Estimated by a model fitted to DFT

{"compound": "disilicon dinitride oxide (Si₂N₂O)", "space_group": "Cmc2₁, No. 36", "system": "defect pair of a Li atom occupying a Si lattice site and a Cu atom occupying a Si lattice site (Li_Si–Cu_Si)", "method": "ML-HSE06", "remark": "shallow levels aren't counted", "charge-state transition level (5-/6-) referenced to the VBM [eV]": 4.76}